{"compound": "Ba3CoAsO7", "space_group": "P63mc", "method": "ML-r2SCAN+U and HSE06", "absolute value of the hydrostatic piezoelectric modulus d_h [pC/N]": 5.73}
{"compound": "intermetallic CoPd₃", "space_group": "P6̄m2", "method": "ML-r²SCAN", "LSPR quality factor −ε′/ε″ (λ = 633 nm)": 0.67}
{"compound": "LiBr (110) deposited on CdP₂ (100)", "method": "ML-r2SCAN+rVV10 with HSE06 band edges", "ΔE_c (LiBr relative to CdP₂) [eV]": 1.69}
{"compound": "BaPrMn2O5", "space_group": "P4/mmm", "method": "ML-r2SCAN+U", "remark": "4f moments left out", "net magnetization [T]": 0.001}
{"compound": "intermetallic PdZn", "space_group": "Cmmm", "method": "ML-r²SCAN", "ε_2^inter(0.5 eV)": 19.0}
{"compound": "gallium platinum tin oxide (Ga₄PtSnO)", "space_group": "Cmcm", "method": "ML-r²SCAN", "ε_2^inter(0.75 eV)": 52}
{"compound": "ClF₅", "space_group": "Cmc2₁", "method": "ML-r2SCAN+rVV10", "m*_h,∥c [m_0]": 6.7}
{"compound": "AuPd5", "space_group": "C2/m", "method": "ML-r²SCAN", "bulk modulus under hydrostatic loading [GPa]": 176}